A fitted model's guesses for known or invented materials (not first-principles results)

| Formula | Symmetry | System | Theory | Remark | Result |
|---|---|---|---|---|---|
| Ir2ZrSn | Fm-3m | (110) surface | ML-r²SCAN | - | workfunction 4.15 eV |
| CdTe(001) covered by CuAl₂ | - | - | ML-r²SCAN | - | interface energy per unit area 0.83 J/m² |
| β-AlGa₀.₇₅In₀.₂₅O₃/β-Al₁.₅In₀.₂₅Ga₀.₂₅O₃ interface, coherently strained to (010)-oriented β-Lu₂O₃ | - | - | an ML model of a dielectric-dependent hybrid + SOC | this method failed a lab check | VBO (first layer relative to the second layer) 0.14 eV |
| Sr₃LaMgRhO₈ | Pnc2 | at 300 kelvin | ML-r²SCAN | - | lattice thermal conductivity κ_pure of isotopically pure material 2.32 W m⁻¹ K⁻¹ |